ML estimates for known or invented materials (not calculations).

Compound	Symmetry	System	Theory	Remark	Result
FeAsTe	P21	(101) slab, from the bulk band edges	ML-HSE06	-	ionization potential 5.27 eV
KCuUTe3	Cmcm	(010) slab	ML-r2SCAN	-	surface energy per unit area 0.23 J/m^2
MoO3	Pbcm	Tm_Mo center	an ML model of the study of a defect (r²SCAN, against HSE06's band edges)	further charges may be stable	formation energy of the defect with the Fermi level at mid-gap, under growth conditions that favour it 4.66 eV
amorphous In-Al-Zn-Sn-O (cation ratio In:Al:Zn:Sn = 40:27:24:9)	-	-	ML-r²SCAN+rVV10	a learned potential made the glass	modulus of elasticity 113 GPa
Co2B4O9	C2	-	ML-r2SCAN	-	electron band mass 12.6 m_e
amorphous Si-Zr-Ca-O (cation ratio Si:Zr:Ca = 45:35:20)	-	-	ML-r²SCAN+rVV10	a learned potential made the glass	energy of formation -3.30 eV per atom
Zn5In2S8	C2	-	ML-r2SCAN	-	clamped-ion permittivity ε_∞ computed with the r2SCAN functional 5.58
Sc2AuS	Pnma	-	ML-HSE06	-	predicted bandgap energy 0.00 eV
PdF4(010) (Fdd2) on MoS2(0001) (P63/mmc)	-	-	ML-r²SCAN+rVV10 with HSE06 band edges	-	valence band offset (PdF4 relative to MoS2) -2.01 eV
ZnO	F-43m	Fe on O's site	ML-DD-RSH-CAM	further charges may be stable	acceptor ionization energy (0/−1) 3.96 eV
AlGeO3	P-31m	(11-21) slab, from the bulk band edges	ML-HSE06	-	ionization potential 7.88 eV
Rb3NpO4	P2/c	-	ML-r2SCAN	-	effective mass (holes) 20.4 m_e
Fm-3m TiN(100) on Fm-3m SrF2(110)	-	-	ML-r²SCAN+rVV10	this method failed a lab check	interfacial work of separation 0.63 J/m^2
Ba2AlGeSi2	Pmm2	-	ML-r2SCAN	-	resistivity ρ at 300 K 61 μΩ cm
TaO(AsO4)	P4/n	W_Ta center	ML-r²SCAN with HSE06 band edges	further charges may be stable	transition level ε(+1/0) measured from the VBM 3.73 eV
KF	Pnma	-	ML-r2SCAN	-	bulk modulus K 33.5 GPa